Machine-learning estimates, not calculations

Compound; Symmetry; System; Method; Remark; Result
fluorite CeO2; -; Ca at a site normally held by Ce and the Cl_i defect side by side; surrogate HSE06; shallow levels aren't counted; ε(-2/-3) referenced to the valence band edge 3.1 eV
wurtzite ZnO; -; complex of As in place of one Zn atom and substitutional Zr on the Zn sublattice; surrogate HSE06; shallow levels aren't counted; transition level above valence band (+3/+2) 2.04 eV
tungstenite (WS2); P63/mmc; H interstitial directly beside the Ga_W substitutional defect; ML-HSE06; -; neutral complex dissociation energy 1.89 eV
zinc-blende CdTe; -; Mo in place of one Cd atom paired with interstitial Fe; estimated HSE06; shallow levels aren't counted; transition level above valence band (+1/0) 1 eV
β-Ga2O3; -; Mo-on-Ga substitution as a nearest neighbour of Al occupying one Ga site; ML-estimated HSE06; shallow levels aren't counted; location of ε(+2/+1) above the valence band edge 2.04 eV
zinc-blende InP; F-43m; nearest-neighbour configuration of S at a site normally held by P and Ag on the In sublattice; estimated HSE06; shallow levels aren't counted; ε(0/-1) measured down from the conduction band edge 1.08 eV
silicon; -; Lu_i in the +1 charge state; ML-estimated r2SCAN; -; migration barrier 1.68 eV
litharge-type SnO; -; P on O's site next to a vacancy of O; surrogate HSE06; shallow levels aren't counted; +1/-1 thermodynamic level (from VBM) 0.52 eV